Predictions of a model fitted to DFT for real and hypothetical materials (not calculations):

1. a-Si$_{28}$Sb$_7$Te$_{16}$Se$_{49}$ (at.%): ML-r2SCAN+D3 (remark: a learned potential made the glass) estimated gap without tail states 1.9 eV
2. amorphous As25Ge12Se63: ML-hybrid DFT (HSE06) (remark: a learned potential made the glass) estimated gap without tail states 2.3 eV
3. a-Si$_{0.64}$La$_{0.32}$Sc$_{0.04}$O$_{1.61}$N$_{0.14}$: ML-DFT (r2SCAN) (remark: a learned potential made the glass) estimated gap with tail states 3.9 eV
4. a-Se$_{90}$Ge$_{10}$: ML-r2SCAN+D3 (remark: a learned potential made the glass) estimated gap without tail states 1.7 eV
5. a-Ge$_{10}$Si$_9$S$_{81}$ (at.%): ML-hybrid DFT (HSE06) (remark: a learned potential made the glass) estimated gap without tail states 3.3 eV
6. a-Ge$_{46}$Sb$_6$Te$_{13}$Se$_{35}$ (at.%): ML-hybrid DFT (HSE06) (remark: a learned potential made the glass) estimated gap without tail states 1.5 eV
7. a-Ga$_{18}$As$_9$Sb$_{33}$Se$_{40}$ (at.%): ML-hybrid DFT (HSE06) (remark: a learned potential made the glass) estimated gap without tail states 1.6 eV
8. a-(Sc$_2$O$_3$)$_{0.361}$(SiO$_2$)$_{0.367}$(TiO$_2$)$_{0.272}$: ML-DFT (r2SCAN) (remark: a learned potential made the glass) estimated gap with tail states 3.4 eV
9. a-Si$_{0.5}$Al$_{0.5}$O$_{1.36}$N$_{0.26}$: ML-hybrid DFT (HSE06) (remark: a learned potential made the glass) estimated gap with tail states 4.7 eV
10. a-As$_{57}$Te$_{43}$ (at.%): ML-hybrid DFT (HSE06) (remark: a learned potential made the glass) estimated gap without tail states 1.4 eV
11. a-Ge$_{30}$As$_{19}$S$_{51}$ (at.%): ML-r2SCAN+D3 (remark: a learned potential made the glass) estimated gap without tail states 1.8 eV
12. a-Sc$_{0.64}$Ge$_{0.36}$O$_{1.39}$N$_{0.19}$: ML-DFT (r2SCAN) (remark: a learned potential made the glass) estimated gap with tail states 3.3 eV
13. a-Al$_9$Te$_{91}$ (at.%): ML-hybrid DFT (HSE06) (remark: a learned potential made the glass) estimated gap without tail states 1.2 eV
14. amorphous Si74Ta19Sc7 oxide: ML-DFT (r2SCAN) (remark: a learned potential made the glass) estimated gap with tail states 4.1 eV
15. amorphous Ge28Sb17Te47Se8: ML-hybrid DFT (HSE06) (remark: a learned potential made the glass) estimated gap without tail states 1.3 eV
16. a-Ge$_{28}$As$_{20}$Se$_{52}$ (at.%): ML-hybrid DFT (HSE06) (remark: a learned potential made the glass) estimated gap without tail states 2.0 eV